Crystal & Symmetry & System & Method & Remark & Result \\
\hline
Ga–Ge–Si–Te–S glass (10 at.% Ga, 8 at.% Ge, 18 at.% Si, 43 at.% Te and 21 at.% S) & - & - & ML-HSE06 & a learned potential made the glass & predicted gap without tail states 1.81 eV \\
CuMg2AlTe4 & Pmn21 & temperature: 300 & ML-r2SCAN & - & mean lattice thermal conductivity with one isotope of each element at 300 K by the Boltzmann equation in r2SCAN 5.9 W/(m K) \\
KRb3Pa4S12 & P-3 & - & ML-r2SCANh & - & electronic permittivity 5.54 \\
LiCu$_{3}$Ge$_{2}$O$_{6}$ & Cc, No. 9 & - & ML-HSE06 & - & predicted band gap 2.15 eV \\
Y$_{2}$Ru$_{3}$ & P4/mmm, No. 123 & - & ML-r2SCAN & - & energy of formation -0.21 eV per atom \\
Ti$_{10}$BiSb$_{6}$Te$_{2}$ & C2/m, No. 12 & (001) surface plane & ML-r2SCAN+D4 & - & surface energy 0.66 J/m² \\
beryllium pyrophosphate & Pnma, No. 62 & - & ML-r2SCAN & - & shear modulus 67 GPa \\
Ag$_{2}$MnSnSe$_{2}$S$_{2}$ & C2, No. 5 & at T = 300 K & ML-r2SCAN & - & isotopically pure lattice thermal conductivity 0.55 W/(m K) \\
Mg$_{3}$Sc$_{3}$Cu$_{6}$Ni$_{9}$Pt$_{8}$ & C2/m, No. 12 & - & ML-PBEsol & - & energy of formation -0.43 eV per atom \\
Au$_{2}$AsTe & Cm, No. 8 & - & ML-r2SCAN & - & shear modulus 12.2 GPa \\
1L indium monoselenide contacted by Ti$_{3}$C$_{2}$Cl$_{2}$ & - & - & ML-r2SCAN+rVV10 with HSE06 band edges & this method failed a lab check & electron barrier 0.56 eV \\
Nb$_{3}$O$_{8}$ & Pmma, No. 51 & - & ML-PBEsol & - & energy of formation -2.49 eV per atom \\